crystal  space group  case  method  result
Zr3BiAs5  Pm  (001) slab  an ML model of the study of adsorption in HSE06+D4 (starting from r²SCAN's structures)  energy change on oxygen adsorption using the HSE06 hybrid functional with Grimme's D4 dispersion 0.3 eV
AgSnSe  Pnma  (100) slab  an ML model of the study of adsorption in HSE06+D4 (starting from r²SCAN's structures)  energy change on hydrogen adsorption using the HSE06 hybrid functional with Grimme's D4 dispersion 0.5 eV
BiCrTeO6  P-31c  (11-22) slab  ML-RPBE  ΔE_ads(OOH) at the RPBE level 3.5 eV
CaSn2As2  P63/mmc  (10-10) surface  an ML model of the study of adsorption in HSE06+D4 (starting from r²SCAN+rVV10's structures)  energy change on sulfur adsorption using the HSE06 hybrid functional with Grimme's D4 dispersion -0.7 eV